Values estimated by a neural network for real and hypothetical materials

| Compound | Space group | Theory | Wavenumber ν̃ of the most intense IR line [cm-1] |
|---|---|---|---|
| zinc fluoride (ZnF2) | #141 | ML-r²SCAN | 364 |
| Cu1 Sc3 Se7 Si1 | #173 | ML-r²SCAN | 325 |
| Co3 O15 Sr6 W1 | #5 | ML-r2SCAN+U and HSE06 | 549 |
| FY2PdO6 | P21/c | ML-PBEsol+U | 549 |
| Mo1 O4 Ta1 | #12 | ML-r2SCAN+U and HSE06 | 516 |
| Mg1 P2 | #33 | ML-r²SCAN | 307 |
| Fe3 O4 Rb2 | #15 | ML-r²SCAN | 496 |
| O6 Os1 Sr1 Y2 | #14 | ML-PBEsol+U | 441 |
| Rb2PuO2F4 | C2/m | ML-r2SCAN+U and HSE06 | 759 |
| Ca4 Cl6 O1 | #51 | ML-r2SCAN+rVV10 and HSE06 | 377 |
| C3 O3 Tl1 | #70 | ML-r²SCAN | 1625 |
| Ba1 H2 O6 Se2 | #2 | ML-r2SCAN+rVV10 and r2SCAN | 3062 |
| Ca1 O6 Pt1 W1 | #149 | ML-r²SCAN | 512 |
| O6 Os1 Rb1 Y2 | #14 | ML-PBEsol+U | 452 |
| AgGaTe2 | I-42d | ML-r2SCAN+rVV10 and r2SCAN | 201 |
| AgMgGaS3 | Cm | ML-r²SCAN | 327 |